formula; space group; system; functional; result
ZnSnO₂F₂; Pmma, no. 51; -; ML-r2SCAN meta-GGA; conduction-band effective mass 0.32 mₑ
Na₆(AsO₄)₂·H₂O; C2/c, no. 15; (101) face, from the bulk band edges; ML-HSE06 hybrid DFT; VBM depth below vacuum 7.07 eV
Sr2N; Fd-3m; -; ML-r2SCAN+rVV10; estimated bandgap energy 0.00 eV
Cu₂WMoO₈; P1̄, no. 2; -; ML-r2SCAN meta-GGA; ε(0) 18.4